* monoclinic zirconium trisulfide (001)/hexagonal yttrium diboride (101̄1) interface: ML-r2SCAN+rVV10 (remark: this method failed a lab check) work of separation 1.78 J/m²
* tetragonal titanium aluminide (101)/monoclinic bismuth diselenide (101̄) interface: ML-r2SCAN+rVV10 (remark: this method failed a lab check) work of separation 2.53 J/m²
* Fm-3m CoSi2(111) on Fm-3m CdO(100): ML-r2SCAN+rVV10 (remark: this method failed a lab check) work of separation 2.02 J/m²
* orthorhombic cesium peroxide (011)/orthorhombic germanium selenide (001) interface: ML-r2SCAN+rVV10 (remark: this method failed a lab check) work of separation 0.28 J/m²
* F-43m AlP(110) on P63/mmc GaSe(0001): ML-r2SCAN+rVV10 (remark: this method failed a lab check) work of separation 0.22 J/m²
* cubic gallium phosphide (110)/tetragonal tin dioxide (100) interface, coincidence cell 3: ML-r2SCAN+rVV10 (remark: this method failed a lab check) work of separation 0.98 J/m²
* cubic aluminum phosphide (110)/α-CdP₂(100) interface: ML-r2SCAN+rVV10 (remark: this method failed a lab check) work of separation 0.81 J/m²
* orthorhombic Pd₂B(010)/hexagonal vanadium phosphide (101̄0) interface: ML-r2SCAN+rVV10 (remark: this method failed a lab check) work of separation 2.28 J/m²
* tetragonal trinickel phosphide (100)/indium monoselenide (0001) (P6₃/mmc) interface: ML-r2SCAN+rVV10 (remark: this method failed a lab check) work of separation 0.88 J/m²
* fcc nickel(111)/c-BN(110) interface: ML-r2SCAN+rVV10 (remark: this method failed a lab check) work of separation 2.22 J/m²
* rutile iridium oxide (100)/orthorhombic niobium monoboride (001) interface: ML-r2SCAN+rVV10 (remark: this method failed a lab check) work of separation 4.61 J/m²
* Fm-3m Al(100) on Pm-3n Mo3Ge(100): ML-r2SCAN+rVV10 (remark: this method failed a lab check) work of separation 3.66 J/m²
* indium monoselenide (0001) (P6̄m2)/hexagonal molybdenum diselenide (0001) interface: ML-r2SCAN+rVV10 (remark: this method failed a lab check) work of separation 0.26 J/m²
* hexagonal potassium antimonide (0001)/ilmenite-type calcium stannate (0001) interface: ML-r2SCAN+rVV10 (remark: this method failed a lab check) work of separation 0.87 J/m²
* cubic calcium selenide (100)/cubic strontium fluoride (111) interface: ML-r2SCAN+rVV10 (remark: this method failed a lab check) work of separation 0.58 J/m²
* Pm-3m NbRh3(100) on Pnma BiF3(100), fit 2: ML-r2SCAN+rVV10 (remark: this method failed a lab check) work of separation 1.84 J/m²
* Pnma Ru2Si(010) on I4/mmm SrO2(001): ML-r2SCAN+rVV10 (remark: this method failed a lab check) work of separation 2.95 J/m²
* rock-salt magnesium oxide (100)/α-Nd₂S₃(101) interface: ML-r2SCAN+rVV10 (remark: this method failed a lab check) work of separation 0.48 J/m²
* orthorhombic Ba₂ZnAs₂(110)/hexagonal molybdenum disulfide (0001) interface: ML-r2SCAN+rVV10 (remark: this method failed a lab check) work of separation 0.47 J/m²
* I4/mcm Ni2B(101) on Pnma ZrPtGe(001): ML-r2SCAN+rVV10 (remark: this method failed a lab check) work of separation 3.86 J/m²
* monoclinic gallium(III) selenide (010)/perovskite lanthanum rhodate (100) interface: ML-r2SCAN+rVV10 (remark: this method failed a lab check) work of separation 1.39 J/m²
* cubic TmMg(110)/cubic SrPd₂(111) interface: ML-r2SCAN+rVV10 (remark: this method failed a lab check) work of separation 2.09 J/m²
* Pnma TcP3(100) on P63mc GaN(11-20), fit 2: ML-r2SCAN+rVV10 (remark: this method failed a lab check) work of separation 1.99 J/m²
* D03 triiron silicide (111)/tetragonal Ba₄As₂O(001) interface: ML-r2SCAN+rVV10 (remark: this method failed a lab check) work of separation 1.51 J/m²
* trigonal tantalum hemicarbide (101̄0)/bcc radium(100) interface, coincidence cell 3: ML-r2SCAN+rVV10 (remark: this method failed a lab check) work of separation 1.95 J/m²
* cubic carbon(111)/tetragonal yttrium phosphate (100) interface: ML-r2SCAN+rVV10 (remark: this method failed a lab check) work of separation 1.33 J/m²
* Pc Ag2ZnSiO4(010) on Ibam Na3AgO2(112): ML-r2SCAN+rVV10 (remark: this method failed a lab check) work of separation 1.54 J/m²
* Fm-3m TiN(100) on Cmmm BiTi8O7(010): ML-r2SCAN+rVV10 (remark: this method failed a lab check) work of separation 2.09 J/m²
* I4/mmm In(001) on C2/m AlNbO4(001): ML-r2SCAN+rVV10 (remark: this method failed a lab check) work of separation 0.34 J/m²
* Fm-3m Ag(100) on P63/mmc Mg(0001): ML-r2SCAN+rVV10 (remark: this method failed a lab check) work of separation 1.84 J/m²
* hexagonal Ti₃Se₄(101̄0)/cubic silicon(111) interface: ML-r2SCAN+rVV10 (remark: this method failed a lab check) work of separation 1.78 J/m²
* rhombohedral copper aluminum oxide (011̄2)/cubic SiC₂N₄(110) interface: ML-r2SCAN+rVV10 (remark: this method failed a lab check) work of separation 0.53 J/m²